# Surrogate-model predictions for materials that may not exist

formula & space group & functional & result \\
\hline
PbSrOBr2 & C2/m & ML-DFT-HSE06 & optical permittivity ε$_{opt}$ 3.8 \\
Fr$_2$S & Fm$\bar{3}$m & ML-DFT-HSE06 & optical permittivity ε$_{opt}$ 3.6 \\
LiGdO$_2$ & R$\bar{3}$m & ML-DFT-HSE06 & optical permittivity ε$_{opt}$ 3.5 \\
AgPb$_3$SiSe$_4$Br$_3$ & P6$_3$ & ML-DFT-r2SCAN & electronic contribution to the dielectric constant from r2SCAN 6.7 \\
LaGeInO$_5$ & Aea2 & ML-DFT-r2SCAN & optical permittivity ε$_{opt}$ 3.8 \\
Ba$_2$GaSbO$_6$ & Fm$\bar{3}$m & ML-DFT-r2SCAN & optical permittivity ε$_{opt}$ 4.5 \\
Tl$_2$NYF$_6$ & P2$_1$/c & ML-DFT-HSE06 & optical permittivity ε$_{opt}$ 2.9 \\
AgNi$_3$O$_8$ & C2/m & ML-DFT-HSE06 & optical permittivity ε$_{opt}$ 8 \\
Ba$_3$NiGeMoPtO$_{12}$ & P1 & ML-r²SCAN and HSE06 & optical permittivity ε$_{opt}$ 4.7 \\
K$_2$LaAgH$_{13}$C$_{16}$Cl$_7$ & Fm$\bar{3}$m & ML-DFT-r2SCAN & electronic contribution to the dielectric constant from r2SCAN 3.0 \\
As$_2$S$_2$Se & R$\bar{3}$m & ML-r²SCAN and r²SCAN+rVV10 & optical permittivity ε$_{opt}$ 22 \\
TlLaGa$_4$I$_8$ & I$\bar{4}$ & ML-r²SCAN and r²SCAN+rVV10 & optical permittivity ε$_{opt}$ 6.1 \\
KZnMoF6 & Imma & ML-r²SCAN+U+rVV10 and HSE06 & optical permittivity ε$_{opt}$ 2.2 \\
SrMgHfTiO$_6$ & F$\bar{4}$3m & ML-DFT-HSE06 & optical permittivity ε$_{opt}$ 4.4 \\
Li$_3$AlGa$_2$Cu$_3$B$_3$S$_{12}$ & P1 & ML-DFT-HSE06 & optical permittivity ε$_{opt}$ 5.4 \\
BeCdSn$_2$As$_4$ & I$\bar{4}$ & ML-r²SCAN and r²SCAN+rVV10 & optical permittivity ε$_{opt}$ 13 \\
SrCaLu$_3$Sc$_3$O$_{11}$ & P$\bar{1}$ & ML-HSE06, on the structure from r²SCAN & optical permittivity ε$_{opt}$ 3.9 \\
scandium orthoniobate & P$\bar{4}$2$_1$m & ML-DFT-r2SCAN & optical permittivity ε$_{opt}$ 5.3 \\
Hg$_3$ScF$_6$ & P4/nmm & ML-DFT-r2SCAN & electronic contribution to the dielectric constant from r2SCAN 3.7 \\
Ra$_3$Ca$_3$ZnNi$_2$F$_{18}$ & P$\bar{3}$1c & ML-DFT-HSE06 & optical permittivity ε$_{opt}$ 2.3 \\
LiGaCl4 & P21/c & ML-DFT-r2SCAN & optical permittivity ε$_{opt}$ 2.7 \\
ScBr$_2$F & Immm & ML-DFT-HSE06 & optical permittivity ε$_{opt}$ 3.3 \\
LaGaO3 & Imma & ML-DFT-HSE06 & optical permittivity ε$_{opt}$ 4.4 \\
SrLi$_2$TiCdSb$_2$S$_8$ & C2/m & ML-DFT-r2SCAN & electronic contribution to the dielectric constant from r2SCAN 10 \\
Ag$_2$GaBO$_4$ & P4$_2$/mcm & ML-DFT-r2SCAN & electronic contribution to the dielectric constant from r2SCAN 4.6 \\
Al$_3$Cr$_2$Ga$_3$O$_{15}$ & Ccc2 & ML-DFT-r2SCAN & optical permittivity ε$_{opt}$ 4.7 \\
Ra$_2$Ni$_3$Bi$_3$H$_4$F$_{23}$ & P1 & ML-DFT-HSE06 & optical permittivity ε$_{opt}$ 2.5 \\
ordered Rb$_{0.8}$Li$_{0.2}$Cl & Immm & ML-DFT-r2SCAN & electronic contribution to the dielectric constant from r2SCAN 2.3 \\
SrZn$_{15}$S$_{16}$ & P3m1 & ML-DFT-r2SCAN & optical permittivity ε$_{opt}$ 5.4 \\
Mg$_3$Mo$_2$O$_9$ & P2$_1$/m & ML-DFT-r2SCAN & electronic contribution to the dielectric constant from r2SCAN 2.9 \\
CsRbPbS3 & P-1 & ML-DFT-r2SCAN & optical permittivity ε$_{opt}$ 4.0 \\
LaSBr & Pbca & ML-DFT-r2SCAN & electronic contribution to the dielectric constant from r2SCAN 5.3 \\